Estimated by a model fitted to DFT

ML-predicted r2SCAN predicts that Re on the N site paired with a N vacancy in rock-salt TiN has an activation energy for migration of 3.79 eV.
estimated r2SCAN predicts that interstitial Fe in the 0 charge state in GeO2 (P42/mnm) (rutile) has a migration barrier of 0.36 eV.
ML-predicted r2SCAN predicts that the Pd_Ge-V_Ge pair [-1] in Ge (diamond-cubic) has a diffusion barrier of 0.78 eV.
ML-estimated r2SCAN predicts that the 0 state of Ag interstitial in C (diamond-cubic) has a rate-limiting migration barrier of 3.64 eV.
ML-estimated r2SCAN predicts that Co migration by the interstitial mechanism in GaSb (F-43m) (zinc-blende, charge 0) has an activation energy for migration of 0.28 eV.
ML-predicted r2SCAN predicts that migration of interstitial Ge in BAs (F-43m) (zinc-blende, charge +2) has an activation energy for migration of 1.94 eV.
ML-estimated HSE06 predicts that S on interstitial sites carrying total charge +2 in ZnSe (zinc-blende) has a rate-limiting migration barrier of 0.95 eV.
ML-r2SCAN predicts that He_i in charge state -2 in Si2N2O (orthorhombic) has a diffusion barrier of 0.92 eV.
ML-estimated r2SCAN predicts that Zr_int [+4] in Si (Fd-3m) (diamond-cubic) has a rate-limiting migration barrier of 1.78 eV.
surrogate r2SCAN predicts that Sr(Ni) diffusing via V(Ni) in Ni (fcc) has a rate-limiting migration barrier of 1.79 eV.
ML-predicted r2SCAN gives Br(i) [+3] in HfSiO4 (zircon-type) an activation energy for migration of 1.31 eV.
ML-r2SCAN gives Rh-site Ca with an adjacent Rh vacancy in fcc Rh an energy barrier for diffusion (excluding formation) of 1.98 eV.
ML-predicted r2SCAN gives the +2 state of diffusing C interstitials in La2O3 (P-3m1) (hexagonal) an activation energy for migration of 1.33 eV.
surrogate DFT (r2SCAN) predicts that vanadium migration by the vacancy mechanism in TiC (Fm-3m) (rock-salt, on Ti's site, paired with a vacancy of Ti) has a migration barrier of 5.21 eV.
estimated r2SCAN predicts that the +2 state of interstitial Ta atoms in rhombohedral LaAlO3 has a kinetic barrier to long-range diffusion of 1.95 eV.
estimated HSE06 gives C_int(+2) in zinc-blende GaAs a migration barrier of 1.07 eV.